Estimates from a network trained on simulations (not simulated directly).

ML-r2SCAN+rVV10 run on Na2Cr2US6 (space group C2/m) finished: E_f = -1.4 eV/atom
ML-r2SCAN+rVV10 run on Pt2ThS6 (space group P42/nmc) finished: E_f = -1.0 eV/atom
ML-r²SCAN run on Mg5GaPo4Ge2 (space group Pm-3m) finished: E_f = -0.3 eV/atom
ML-r²SCAN run on LiTa4Os5 (space group C2/m) finished: E_f = -0.4 eV/atom
ML-r²SCAN run on La3Y12Sc4In (space group F-43m) finished: E_f = 0.0 eV/atom
ML-r²SCAN run on RbZn3Ag3Sb2O10 (space group R3m) finished: E_f = -1.3 eV/atom
ML-r²SCAN run on Mn3Mo3PtN6 (space group Pmmn) finished: E_f = -0.6 eV/atom
ML-r²SCAN run on Zr6Ga7C6 (space group Imma) finished: E_f = -0.6 eV/atom